Estimates for ideal, clean interfaces

Formula & Theory & Remark & Result \\
\hline
tetragonal MoSi$_{2}$(001) grown on hexagonal Pt$_{2}$Ge(10-10) & estimated r2SCAN+rVV10 & - & work of separation (WoS) 3.62 J/m^2 \\
tetragonal Pt$_{2}$Si(100) grown on tetragonal SrS$_{2}$(001) & estimated r2SCAN+rVV10 & this method failed a lab check: work of separation & work of separation (WoS) 1.87 J/m^2 \\
Sr(001) on TiAl-terminated Ti$_{3}$AlN(111) (antiperovskite structure) & estimated r2SCAN+rVV10 & this method has passed no lab check, and failed one on pairs that react & interfacial cleavage energy 1.63 J/m^2 \\
trigonal AlPO$_{4}$(10-10) grown on rhombohedral Ga$_{2}$O$_{3}$(01-12) & estimated r2SCAN+rVV10 & - & work of separation (WoS) 1.06 J/m^2 \\
cubic BaSnO$_{3}$(100) grown on tetragonal NiF$_{2}$(100) & estimated r2SCAN+rVV10 & - & work of separation (WoS) 0.86 J/m^2 \\
rock-salt NbN(100) grown on marcasite-type OsSb$_{2}$(101) & estimated r2SCAN+rVV10 & this method failed a lab check: work of separation & work of separation (WoS) 2.1 J/m^2 \\
Tl(0001) on LaScO$_{3}$(001) (orthorhombic perovskite structure) & estimated r2SCAN+rVV10 & this method failed a lab check: a work of adhesion's change between two substrates & interfacial cleavage energy 0.59 J/m^2 \\
P63/mmc Nb2AlC(10-10) on Pbcn Mo2C(101) & estimated r2SCAN+rVV10 & - & work of separation (WoS) 3.79 J/m^2 \\